# ML estimates for possibly hypothetical materials (not calculations)

Ge4SbSn [Pmmm] | ML-DFT (r2SCAN) | predicted band gap Eg 0.00 eV
LiGdP2S6 [P-1] | ML-DFT (r2SCAN) | predicted band gap Eg 2.45 eV
ScMgRuCu [F-43m] | ML-DFT (r2SCAN) | predicted band gap Eg 0.00 eV
CaMg2Pd9 [P4/mmm] | ML-DFT (r2SCAN) | predicted band gap Eg 0.00 eV